Cd3Ge (space group #140) by ML-r2SCAN -> bulk resistivity at room temperature 28.5 uOhm cm
Fe3Ir16Rh8 (space group #139) by ML-r2SCAN -> bulk resistivity at room temperature 27.2 uOhm cm
Sc2Nb3Zn5C10 (space group #123) by ML-r2SCAN -> bulk resistivity at room temperature 36.8 uOhm cm
Ag3In (space group #139) by ML-r2SCAN -> bulk resistivity at room temperature 5.2 uOhm cm
Dy3TiNb2 (space group #57) by ML-r2SCAN -> bulk resistivity at room temperature 177 uOhm cm
ScAg2Ir (space group #225) by ML-r2SCAN -> bulk resistivity at room temperature 12.5 uOhm cm
InPd4 (space group Imma) by ML-r2SCAN -> bulk resistivity at room temperature 9.3 uOhm cm
Zr3SiC (space group #164) by ML-r2SCAN -> bulk resistivity at room temperature 38.9 uOhm cm
Hf2TiTaN (space group #123) by ML-r2SCAN -> bulk resistivity at room temperature 25.6 uOhm cm
beta-YbAlB4 by ML-PBEsol -> bulk resistivity at room temperature 12.0 uOhm cm
PrCuGe (space group #186) by ML-r2SCAN -> bulk resistivity at room temperature 55 uOhm cm
ScCuGe2 (space group #123) by ML-PBEsol -> bulk resistivity at room temperature 16.0 uOhm cm
ZrCu2Zn10 (space group Fmmm) by ML-PBEsol -> bulk resistivity at room temperature 16.6 uOhm cm
CrSnS2 (space group #166) by ML-PBEsol -> bulk resistivity at room temperature 23.9 uOhm cm
Hf5Al2Co2Au5 (space group I-4) by ML-r2SCAN -> bulk resistivity at room temperature 86 uOhm cm
BaLaIn3Ga5 (space group #72) by ML-r2SCAN -> bulk resistivity at room temperature 41.9 uOhm cm
La5NSe4 (space group #87) by ML-PBEsol + spin-orbit coupling -> bulk resistivity at room temperature 36.6 uOhm cm
Sr4Tc5Ir2 (space group P2/m) by ML-r2SCAN -> bulk resistivity at room temperature 84 uOhm cm
GaBe (space group #38) by ML-r2SCAN -> bulk resistivity at room temperature 7.3 uOhm cm
LuCu4 (space group #87) by ML-r2SCAN -> bulk resistivity at room temperature 11.1 uOhm cm
TiCoP (space group #11) by ML-PBEsol + spin-orbit coupling -> bulk resistivity at room temperature 68 uOhm cm
UCuSn2Pt2 (space group #107) by ML-r2SCAN -> bulk resistivity at room temperature 47 uOhm cm
Ta10Cd6C (space group #162) by ML-r2SCAN -> bulk resistivity at room temperature 59 uOhm cm
Hf2Mn6Ge3 (space group #194) by ML-PBEsol -> bulk resistivity at room temperature 199 uOhm cm